A fitted model's guesses for known or invented materials (not calculations).

We ran ML-DFT-HSE06 on a Cr-on-Ge substitution in CaGe4O9 (C2) (remark: further charges may be stable) and found that its transition level above valence band (+1/0) is 2.25 eV. When O vacancy in Sr2PrSbO6 (P21/c) is calculated with ML-DFT-HSE06 (remark: further charges may be stable; 4f levels left out), the transition level above valence band (+1/0) is 2.81 eV. We ran ML-DFT-HSE06 on a Mg-on-Be substitution in AlBe3N3 (P6_3/mmc) (remark: further charges may be stable) and found that its transition level above valence band (+1/0) is 0.20 eV. We ran ML-DFT-HSE06 on Ge on Ga's site in Ga2GeO (I-42d) (remark: further charges may be stable) and found that its transition level above valence band (+1/0) is 0.57 eV. When an As vacancy in In5YAs6 (Cm) is calculated with ML-r2SCAN with HSE06 band edges (remark: further charges may be stable), the transition level above valence band (+1/0) is 0.68 eV. We ran ML-r2SCAN+rVV10 with HSE06 band edges on interstitial P in Na8Mg9Al6SiP16 (P1) (remark: further charges may be stable) and found that its transition level above valence band (+1/0) is 0.84 eV. We ran ML-DFT-HSE06 on Mg on Cu's site in La3CuSiSe7 (P63) (remark: further charges may be stable) and found that its transition level above valence band (+1/0) is 2.30 eV. We ran ML-r2SCAN with HSE06 band edges on Rh on Se's site in Ca3SeS2 (P-3m1) (remark: further charges may be stable) and found that its transition level above valence band (+1/0) is 0.75 eV. We ran ML-r2SCAN with HSE06 band edges on a vanadium antisite on the Cu site in sulvanite-type copper vanadium selenide (remark: further charges may be stable) and found that its transition level above valence band (+1/0) is 0.68 eV. When a La-on-Ba substitution in V2Ba4O9 (P2_1) is calculated with ML-DD-RSH-CAM (remark: further charges may be stable), the transition level above valence band (+1/0) is 4.22 eV. When a Zn vacancy in zinc thioaluminate (ZnAl2S4) (R-3m) is calculated with ML-r2SCAN+rVV10 with HSE06 band edges (remark: further charges may be stable), the transition level above valence band (+1/0) is 0.27 eV. When Sr on Ag's site in AgSrVO4 (Pnma) is calculated with ML-DFT-HSE06 (remark: further charges may be stable), the transition level above valence band (+1/0) is 3.04 eV. We ran ML-DFT-HSE06 on a F-on-O substitution in Ca5SrO6 (C2/m) (remark: further charges may be stable) and found that its transition level above valence band (+1/0) is 5.23 eV. We ran ML-r2SCAN with HSE06 band edges on a native S interstitial in AuNi4Na2S2O7 (C2/c) (remark: further charges may be stable) and found that its transition level above valence band (+1/0) is 0.74 eV. When a F-on-S substitution in In2Cu2Se3S (C2) is calculated with ML-DFT-HSE06 (remark: further charges may be stable), the transition level above valence band (+1/0) is 0.90 eV. We ran ML-DFT-HSE06 on a Ge-on-As substitution in gallium arsenide (GaAs) (F-43m) (remark: further charges may be stable) and found that its transition level above valence band (+1/0) is 0.01 eV.